Compound  Space group  System  Method  Remark  Transition level above valence band (+1/0) [eV]
strontium calcium oxide (Sr₄CaO₅)  I4/m  Cr_Ca center  ML-r2SCAN with HSE06 band edges  further charges may be stable  3.16